Approximate values: calculated results with some random noise added.

When HfNBr/phosphorene bilayer is treated with approximate r2SCAN+rVV10 with HSE06 band edges, the ΔE_c (HfNBr relative to phosphorene) is about -0.52 eV.
For Cd migration by the vacancy mechanism in BeO (P63mc, wurtzite, on Be's site, paired with a vacancy of Be, charge -2), the highest transition-state energy among solute hops at the approximate DFT-HSE06 level of theory is 0.32 eV.
Density functional theory with approximate DFT-HSE06 puts the band offset shift (GaAs − Ge) for the GaAs/Ge(001) heterojunction with Sn replacing an interfacial Ge atom (1.55×10¹⁴ cm⁻²) at -0.02 eV.
This section concerns a hexagonal GaN(0001)A/hexagonal WS₂(0001) heterostructure, whose ΔE_c (GaN relative to WS₂) in approximate r2SCAN+rVV10 with HSE06 band edges is 0.3 eV.
For yttrium at the hafnium position complexed with scandium at the hafnium position (YHf–ScHf) in hafnia (Pca2₁, #29) (remark: the host may rearrange around Sc_Hf–Y_Hf(0)), the binding energy (neutral defects, positive if bound) at the approximate DFT-HSE06 level of theory is 0.7 eV.
For reference, the approximate r2SCAN+rVV10 with HSE06 band edges Schottky barrier Φ_p for the TaS₂/ML PdS₂ junction (remark: this method failed a lab check: a barrier's change between two contacts, against spectra) is about 0.79 eV.
Using approximate DFT-r2SCAN, we find that the ΔE_m ([0 0 1] direction) for Zr migration by the interstitial mechanism in Si3N4 (P63/m, β-phase, charge +2, unpaired electrons: 2) is about 0.90 eV.
Here the GB segregation energy E_seg per defect for a Σ5(210) Cu grain boundary (variant 2) co-doped with C (interstitial site 1 and the spacious substitutional site) and O (interstitial sites 2 and 3) is given by approximate DFT-r2SCAN as about -0.93 eV.
If you need the unrelaxed interfacial separation energy per unit area for largely disordered AuTi deposited on a-HfSiO₄, with 7 O/nm² at the interface (remark: a learned potential made the glass), approximate DFT-r2SCAN gives 2.2 J m⁻².
We consider P63/mmc Tb(0001) on P3121 BiPO4(10-10) (remark: this method failed a lab check: work of separation), for which the approximate r2SCAN+rVV10 work of separation per unit area is 3.37 J m⁻².
The approximate r2SCAN (VASP, relaxed, force limit: 0.01) functional places the electron barrier height shift for the S impurity occupying Si site 1 in atomic plane 1 of an amorphous Ti₀.₅₀(Si,Ge)0.50 contact to Si₀.₅Ge₀.₅ (sample 10, neighbouring atoms: 2 Ti, 2 Ge and 1 Si) at about -0.10 eV.
